Formula, Symmetry, System, Theory, Remark, Result
Na4CrNbO6, #5, -, ML-r2SCAN+U, -, effective mass of electrons 4.0 mₑ
Be2GeAs4, Pnma, -, ML-HSE06 with spin-orbit coupling, -, predicted energy gap 0.84 eV
MnMo7S16, Cmc21, (110) surface, ML-r2SCAN, -, specific surface energy 0.75 J/m^2
Be5Au on diamond(111), -, -, ML-r2SCAN with HSE06 band edges, this method failed a lab check, barrier height Φ_Bn 4.45 eV
bcc Ta (110)/cubic SiGe (110) Schottky contact, -, -, ML-r2SCAN+rVV10 with HSE06 band edges, this method failed a lab check, barrier height Φ_Bn 0.63 eV
Y2Co2C3, #12, -, ML-r2SCAN, -, bulk modulus 146 GPa
Pb (001) on top of Mo-terminated Mo2B (001), -, -, ML-r2SCAN+rVV10, this method failed a lab check, work of interfacial separation per unit area 2.49 J/m^2
CaFeAl11, #12, -, ML-r2SCAN, -, ω_p 4.35 eV
SrAuZn2Ge, #107, (001) facet, ML-r2SCAN, -, specific surface energy 1.00 J/m^2
amorphous Ca2Nb2O7 on 4H-SiC, -, -, ML-r2SCAN with hybrid band edges, a learned potential made the glass; this method failed a lab check, "conduction band offset (CBO, Ca2Nb2O7 relative to 4H-SiC) -0.25 eV"
In2RhNpBr6, R3, -, ML-r2SCAN+rVV10, -, predicted energy gap 0.92 eV
trigonal CdAs2O6 (10-10) grown on hexagonal MoTe2 (0001), -, -, ML-r2SCAN+rVV10 with HSE06 band edges, -, valence-band offset (CdAs2O6 minus MoTe2) -4.09 eV
Ga4GeSb2Se, R-3, -, ML-r2SCAN+rVV10, -, bulk modulus 56 GPa
amorphous SiO2–HfO2 dielectric stack whose tantalum oxide interlayer contains 10.9×10¹⁴ cations per square centimetre, -, -, ML-r2SCAN, a learned potential made the glass; this method failed a lab check; the HfO2 is largely crystalline, V_th shift -0.220 V
amorphous Si69Zn23La8 oxide, -, -, ML-r2SCAN+rVV10, a learned potential made the glass, E 65 GPa
RhSn2 on CdTe(001), -, -, ML-r2SCAN with HSE06 band edges, this method failed a lab check, barrier height Φ_Bn 0.39 eV